- trigonal CuAsP2Se6 (space group P-31c, no. 163): ML-r2SCAN+rVV10 shifted to the HSE06 gap birefringence Δn at long wavelengths 0.66
- trigonal Ta4Pd3O (space group P-31m, no. 162): ML-r2SCAN B/G 3.25
- monoclinic Li4U2Ta3VSe12 (space group C2/m, no. 12): ML-r2SCAN B/G 1.60
- Pt2Sn3 on InAlAs2(001): ML-r2SCAN with HSE06 band edges (remark: this method failed a lab check) hole barrier height 0.69 eV